Rough figures, taken from calculations and perturbed at random

crystal	space group	case	method	remark	result
alpha-quartz SiO2	-	N on the O sublattice immediately neighbouring the P-on-Si substitution	approximate HSE06	-	binding energy for N_O(-1) + P_Si(+1) → N_O–P_Si(0) 2.23 eV
monoclinic ZrO2	P21/c	nitrogen substituting for oxygen beside gallium at a zirconium site	approximate HSE06	Ga_Zr–N_O(+6) may not be converged; the host may rearrange around Ga_Zr(+1)	complex binding energy, Ga_Zr(+1) + N_O(+5) → Ga_Zr–N_O(+6) 2.13 eV
β-Ga2O3	-	extra, interstitial O atom next to an O atom at an interstitial site	approximate HSE06	O_i–O_i(-4) may not be converged	stabilization energy of the pair in O_i(-2) + O_i(-2) → O_i–O_i(-4) -0.01 eV
o-HfO2	Pca21	Ta_Hf substitutional defect in the first coordination shell of substitutional Y on the Hf site	approximate HSE06	-	complex binding energy with E_F at mid-gap 0.4 eV
θ-Al2O3	-	Hf on Al's site next to Hf on Al's site	approximate HSE06	-	pair binding energy at total charge 0 0.93 eV
diamond cubic Si	Fd-3m	Sn_Si-Te_Si complex	approximate HSE06	-	binding energy (positive if they attract) (Sn_Si(0) + Te_Si(0) → Sn_Si–Te_Si(0)) 0.02 eV
HfZrO4	Pc	C_O-Ti_Hf pair, an ordered alloy	approximate HSE06	-	binding energy (positive if they attract) (C_O(+2) + Ti_Hf(0) → C_O–Ti_Hf(+2)) 1.64 eV
2H-MoS2	P63/mmc	Cl_S-F_S complex	approximate HSE06	-	binding energy when E_F lies at mid-gap 0.52 eV